Surrogate-model predictions

Formula	Theory	Remark	Result
Pnma Ru4Si3(001) on Fm-3m Ir(110)	ML-r²SCAN+rVV10	-	work of separation (WoS) 5.96 J/m^2
HfSiS(001) [P4/nmm]/Nb2Se(001) [C2/m]	ML-r²SCAN+rVV10	-	work of separation (WoS) 0.8 J/m^2
PtSn(10-11) [P63/mmc]/Ta5B6(010) [Cmmm]	ML-r²SCAN+rVV10	-	work of separation (WoS) 3.66 J/m^2
ScRh3(111) [Pm-3m]/NbN(10-10) [P-6m2]	ML-r²SCAN+rVV10	-	work of separation (WoS) 3.07 J/m^2
I4/mcm W5Si3(100) on P63/mmc Os(0001)	ML-r²SCAN+rVV10	-	work of separation (WoS) 3.61 J/m^2
Cr3C2(001) [Pnma]/InS(100) [Pnnm]	ML-r²SCAN+rVV10	this method failed a lab check: work of separation	work of separation (WoS) 2.24 J/m^2
R-3m Bi(01-12) on P63/mmc Nb4AlC3(0001)	ML-r²SCAN+rVV10	-	work of separation (WoS) 2.94 J/m^2
P-3m1 Ta2C(01-11) on P42/nmc HfO2(101)	ML-r²SCAN+rVV10	this method failed a lab check: work of separation	work of separation (WoS) 1.83 J/m^2
TiN(001) on RuB2(210) (ruthenium diboride structure)	ML-r²SCAN+rVV10	this method has passed no lab check, and failed one on pairs that react	interfacial cleavage energy 1.85 J/m^2
Ir(100) [Fm-3m]/Pd(111) [Fm-3m]	ML-r²SCAN+rVV10	-	work of separation (WoS) 4.7 J/m^2
Al(100) [Fm-3m]/MgBe2N2(10-11) [P-3m1]	ML-r²SCAN+rVV10	this method failed a lab check: work of separation	work of separation (WoS) 0.49 J/m^2
6H SiC(0001)A/MoTe2(0001) [P63/mmc]	ML-r²SCAN+rVV10	-	work of separation (WoS) 0.57 J/m^2